Predictions of a model fitted to DFT for known or invented materials (not first-principles results):

According to ML-DFT-r2SCAN, Ag2BaGaMg (No. 44) has a plasma frequency of 4.41 eV.

At the ML-r2SCAN+rVV10 level, CuInTe3Y (No. 15) (remark: without LO-TO splitting) shows a maximum zone-center phonon frequency (no LO-TO splitting) of 179 1/cm.

At the ML-DFT-HSE06 level, I6O18Rb2Zr (No. 148) shows a high-frequency dielectric constant ε∞ of 3.56.

At the ML-r2SCAN+U level, holmium orthoferrite (HoFeO3) (No. 185) (remark: without LO-TO splitting) shows a maximum zone-center phonon frequency (no LO-TO splitting) of 705 1/cm.

At the ML-r2SCAN+rVV10 with HSE06 band edges level, 1L-α-In2Se3 (octahedral In down) supported on Os(0001) (remark: this method failed a lab check) shows an n-type barrier height of -0.21 eV.

At the ML-r2SCAN+rVV10 with HSE06 band edges level, the CsBr(110)/SnO2(100) interface shows a valence-band offset (film minus the substrate) of 0.97 eV.

According to ML-r2SCAN+rVV10, C22H28I2N4O2ZnSe2 (No. 2) has a me* of 6.8 mₑ.

At the ML-r2SCAN+rVV10 level, the Ta(110)/Ga2AsP(100) [zincblende (110)] interface (remark: this method failed a lab check) shows a W_sep of 3.08 J/m².

At the ML-r2SCAN+U level, F4Li2OV (No. 63) shows a predicted energy band gap of 1.92 eV.

At the ML-r2SCAN+rVV10 level, glassy InSiTiSnOx (In:Si:Ti:Sn = 62:20:12:6) (remark: a learned potential made the glass) shows a density of 5.66 g cm⁻³.

At the ML-DFT-r2SCAN level, AlCo2Hf2InMg2 (No. 115) shows a bulk modulus of 105 GPa.

At the ML-DFT-r2SCAN level, the Al–Mg antisite pair in Al12Mg16Sn (No. 8) (charge: 0) shows an energy cost of swapping two nearby atoms of 0.07 eV.

At the ML-r2SCAN+rVV10 level, a (011)-oriented BaCu2HfS4 surface (No. 23) (from the bulk band edges) shows an ionization potential of 4.50 eV.

At the ML-HSE06 on a learned potential's paths level, scandium diffusion via vacancies in O24Sc7V9 (No. 1) (ion charge: 2, path: the easiest) shows a migration barrier of 1.71 eV.

According to ML-DFT-r2SCAN, a (131)-oriented B3TaV surface (No. 63) has an E_vac − EF of 4.54 eV.

According to ML-DFT-r2SCAN, B16Be7CdS32 (No. 42) has a ΔEf of -0.68 eV/atom.